Estimates for ideal, clean interfaces

formula & theory & remark & work of separation per unit area [J/m2] \\
\hline
AlAs(110) on a Bi2Al4O9(010) substrate & surrogate r²SCAN+rVV10 & - & 0.79 \\
Nb5Ge3(110) on a BaPbO3(001) substrate & surrogate r²SCAN+rVV10 & this method failed a lab check: work of separation & 4.62 \\